compound & symmetry & method & remark & result \\
\hline
Ga$_4$InZn$_3$Cs$_3$As$_8$ & #12 & ML-r2SCAN+rVV10 & - & electron effective mass m* 0.187 mₑ \\
YGa$_2$/3C-SiC(110) interface & - & ML-r2SCAN & - & interface energy 2.07 J m-2 \\
P213 PdGa(111) on P42/mnm GeO2(100) & - & ML-r2SCAN+rVV10 with HSE06 band edges & this method failed a lab check & Schottky barrier height for electrons -0.07 eV \\
Au$_2$YGe$_2$ & #139 & ML-r2SCAN & - & estimated bandgap 0.00 eV \\